Rb3Li3Cd4S6O [Cm] / ML-DD-RSH-CAM with spin-orbit coupling / estimated band gap 3.82 eV
indium monoselenide (0001) [P6₃/mmc] with a hexagonal PtSn (101̄0) overlayer / ML-r²SCAN+rVV10 with HSE06 band edges (remark: this method failed a lab check) / electron barrier -0.18 eV
a-Ge₅Se₈Te₈₇ / ML-r²SCAN+rVV10 (remark: a learned potential made the glass) / Young's modulus 18.6 GPa
Ba₄Cd₃GeP₁₆ [C2/c] / ML-r²SCAN and r²SCAN+rVV10 / static permittivity 14.9